Estimates for ideal, clean interfaces

YSb(100) (Fm-3m)/Si(100) (Fd-3m) / ML-predicted r2SCAN+rVV10 (remark: this method failed a lab check: work of separation) / work of separation per unit area 1.29 J/m^2
TiTc(100) (Pm-3m)/Ca2PI(0001) (R-3m) / ML-predicted r2SCAN+rVV10 (remark: this method failed a lab check: work of separation) / work of separation per unit area 0.61 J/m^2
FeNi(001) (P4/mmm)/ZrN(100) (Fm-3m) / ML-predicted r2SCAN+rVV10 / work of separation per unit area 2.56 J/m^2
Ti(10-10) (P6_3/mmc)/ErAuSn(110) (F-43m) / ML-predicted r2SCAN+rVV10 (remark: this method failed a lab check: work of separation) / work of separation per unit area 3.15 J/m^2
As(0001) (R-3m)/RhTe(10-10) (P6_3/mmc) / ML-predicted r2SCAN+rVV10 / work of separation per unit area 0.38 J/m^2
I4/mmm Ba2ZrO4(001) on Fm-3m LaN(100) / ML-predicted r2SCAN+rVV10 / work of separation per unit area 0.55 J/m^2
Im-3 CoSb3(110) on Pm-3m Na3OCl(110) / ML-predicted r2SCAN+rVV10 / work of separation per unit area 1.19 J/m^2
TaSe3(001) (P2_1/m)/HfGeTe4(010) (Cmc2_1) / ML-predicted r2SCAN+rVV10 (remark: this method failed a lab check: work of separation) / work of separation per unit area 0.22 J/m^2
HfW2(100) (Fd-3m)/SrRuO3(010) (Pnma) / ML-predicted r2SCAN+rVV10 / work of separation per unit area 5.77 J/m^2
R-3m Bi2Se3(0001) on P42/nmc HfO2(100) / ML-predicted r2SCAN+rVV10 / work of separation per unit area 0.49 J/m^2
PtSi(011) (Pnma)/NaH(100) (Fm-3m) / ML-predicted r2SCAN+rVV10 (remark: this method failed a lab check: work of separation) / work of separation per unit area 1.09 J/m^2
P4/mbm Mo3B2(100) on Cmcm CaAg(001) / ML-predicted r2SCAN+rVV10 / work of separation per unit area 2.4 J/m^2
I-42d CuInSe2(110) on C2/m Gd3BiO3(100) / ML-predicted r2SCAN+rVV10 / work of separation per unit area 1.01 J/m^2
FeNi(001) (P4/mmm)/W(110) (Pm-3n) / ML-predicted r2SCAN+rVV10 / work of separation per unit area 5.39 J/m^2
TaO2(101) (P4_2/mnm)/Pd2Si(11-21) (P-62m) / ML-predicted r2SCAN+rVV10 / work of separation per unit area 2.34 J/m^2
Immm V3B4(110) on Fm-3m TiN(100) / ML-predicted r2SCAN+rVV10 / work of separation per unit area 3.77 J/m^2
F-43m BeS(110) on I-42d CuBS2(101) / ML-predicted r2SCAN+rVV10 / work of separation per unit area 0.59 J/m^2
Cu(111) (Fm-3m)/CsICl2(10-11) (R-3m) / ML-predicted r2SCAN+rVV10 (remark: this method failed a lab check: work of separation) / work of separation per unit area 1.5 J/m^2
VIr3(100) (Pm-3m)/Er(10-10) (P6_3/mmc) / ML-predicted r2SCAN+rVV10 / work of separation per unit area 4.85 J/m^2
ZrB2(10-11) (P6/mmm)/Ti5Si3(10-11) (P6_3/mcm) / ML-predicted r2SCAN+rVV10 / work of separation per unit area 3.61 J/m^2
PdCu3(100) (Pm-3m)/TlF(100) (Pbcm) / ML-predicted r2SCAN+rVV10 (remark: this method failed a lab check: work of separation) / work of separation per unit area 1.06 J/m^2
TiC(100) (Fm-3m)/Ba5Sb4(100) (Cmce) / ML-predicted r2SCAN+rVV10 (remark: this method failed a lab check: work of separation) / work of separation per unit area 1.08 J/m^2
Ta3B2(100) (P4/mbm)/BaF2(110) (Fm-3m) / ML-predicted r2SCAN+rVV10 (remark: this method failed a lab check: work of separation) / work of separation per unit area 1.14 J/m^2
Ir2P(111) (Fm-3m)/K3Sb(0001) (P6_3/mmc) / ML-predicted r2SCAN+rVV10 (remark: this method failed a lab check: work of separation) / work of separation per unit area 1.08 J/m^2